Ga2TaFe3 in P4/mmm
functional: ML-r²SCAN
sunlight absorbed by an opaque piece: 45 %

Ta3Hf8W in P-1
functional: ML-r²SCAN
permittivity at 633 nm (ε2): 18